compound	symmetry	theory	Im(ε) at 633 nm
Hf3CuRh2Au2Al	Amm2	ML-r2SCAN	18.4
PdGaBi	C2/m	ML-r2SCAN	24.7
PtAuGe4	P4/mmm	ML-r2SCAN	25.1
La2YMgMn6Ag10	Cm	ML-r2SCAN	14.8
PtSiGe	P4/nmm	ML-r2SCAN	16.8
Cs2Nb3Sb3	P-6m2	ML-r²SCAN+rVV10	10.9
Ba5CuSn3	P63/mcm	ML-r2SCAN	13.6
VCrSe4	P-6m2	ML-r²SCAN+rVV10	10.9
Cu4Ge3Zn	C2/m	ML-r2SCAN	19.6
Ca2BaCo2	P4/mbm	ML-r2SCAN	17.6
Sc5RhZn4	P4/mmm	ML-r2SCAN	14.7
Mo3Te3Se	P4/m	ML-r²SCAN+rVV10	12.2
AgSc6Ge	P4/mmm	ML-r2SCAN	13.9
Te5Au2Zn	Pbam	ML-r2SCAN	15.8
Ni2PdPtTe6	R3	ML-r2SCAN	21.0
ZrAl5NiIrAu	Cm	ML-r2SCAN	21.5
Hf2GaSe3	P-4m2	ML-r2SCAN	8.0
Mg3AgPdPt	P-3m1	ML-r2SCAN	7.3
ruthenium monoarsenide	P6_3/mmc	ML-r2SCAN	19.4
molybdenum monocarbide	P-6m2	ML-r2SCAN	17.2
Ti4ZnNi5	P4/m	ML-r2SCAN	16.8
LaV3CdSn2Mo12Rh	P4mm	ML-r2SCAN	32.3
Mg6Mn2Cu9Au6	P6/mmm	ML-r2SCAN	11.9
Hf21Ge4Pd3C4	R-3	ML-r2SCAN	19.2
TaNi3Ge4	Pm	ML-r2SCAN	24.2
VFe6Ge6	R3m	ML-r2SCAN	23.3
CaLaRh4Zn2	P-6m2	ML-r2SCAN	20.1
LuTl	Pm-3m	ML-r2SCAN	25.2
La2ScHfAs4	P2/m	ML-r2SCAN	11.0
Sr2LaGa10Si6Ru	C2/m	ML-r2SCAN	26.8
CaSc2In	P4/mmm	ML-r2SCAN	14.3
Ru2BeGe	P4/mmm	ML-r²SCAN+rVV10	5.4